Approximate values: calculated results with some random noise added.

Note on B on Al's site next to Be on Al's site in wurtzite AlN (P63mc): pairing energy (neutral pair from neutral constituents, positive if bound) with approximate HSE06 is about 0.67 eV.
The approximate HSE06 functional places the pairing energy (neutral pair from neutral constituents, positive if bound) for a defect pair of yttrium on the zirconium site and yttrium on the zirconium site in zirconium silicate (I4_1/amd) at 0.44 eV.
System: a defect pair of indium on the gallium site and oxygen on the arsenic site in gallium arsenide; functional: approximate HSE06; pairing energy (neutral pair from neutral constituents, positive if bound): 0.69 eV.
Within approximate HSE06, the pairing energy (neutral pair from neutral constituents, positive if bound) for a defect pair of carbon on the oxygen site and a vacant oxygen site in monoclinic zirconia comes to about 3.5 eV.
Question: For O on P's site next to O on P's site in zinc-blende GaP (F-43m) (remark: the host may rearrange around O_P–O_P(0)), what is the pairing energy (neutral pair from neutral constituents, positive if bound) in approximate HSE06? Answer: 1.15 eV.
Going by approximate HSE06, the pairing energy (neutral pair from neutral constituents, positive if bound) for P on Se's site next to a vacancy of W in 2H-WSe2 (P63/mmc) (remark: P_Se–v_W(0) can rearrange into a lower defect; P_Se–v_W can rearrange into a lower defect) should be 0.88 eV.
The approximate HSE06 functional places the pairing energy (neutral pair from neutral constituents, positive if bound) for a defect pair of zinc on a lattice site and interstitial lithium in silicon at about 1.44 eV.
The pairing energy (neutral pair from neutral constituents, positive if bound) that approximate HSE06 assigns to a defect pair of gallium on the aluminum site and zirconium on the aluminum site in aluminum nitride is -0.26 eV.
The approximate HSE06 value of the pairing energy (neutral pair from neutral constituents, positive if bound) for a defect pair of copper on the gallium site and interstitial hydrogen in gallium arsenide is 2.36 eV.
Evaluating the pairing energy (neutral pair from neutral constituents, positive if bound) for an oxygen divacancy in zinc oxide with approximate HSE06 gives about -0.01 eV.
Approximate HSE06 pairing energy (neutral pair from neutral constituents, positive if bound) for a defect pair of nitrogen on the carbon site and phosphorus on the silicon site in 3C-silicon carbide (F-43m): about -0.31 eV.
In the case of Zn on Ga's site next to interstitial Li in wurtzite GaN (P63mc), the pairing energy (neutral pair from neutral constituents, positive if bound) from approximate HSE06 is 3.5 eV.
The pairing energy (neutral pair from neutral constituents, positive if bound) for a defect pair of sulfur on the oxygen site and interstitial copper in baddeleyite-type hafnium oxide (remark: a level of S_O–Cu_i may be missing), according to approximate HSE06, is 0.8 eV.
